Surrogate-model predictions for possibly hypothetical materials

LaPrDySi2 [P-3m1], (10-11) surface | ML-r2SCAN | surface energy σ 1.06 J/m2